Estimated by a model fitted to DFT

Formula  Case  Method  E_b for Fe_Hf′ + O_i′′ -> (Fe_Hf-O_i)′′′ (positive = bound) [eV]
monoclinic HfO2  pair made of Hf-site Fe and a native O interstitial (Fe_Hf–O_i)  surrogate HSE06 hybrid DFT  -0.11